LiTeF5 [Pnma] by ML-r2SCAN and r2SCAN+rVV10 -> static dielectric constant 6.39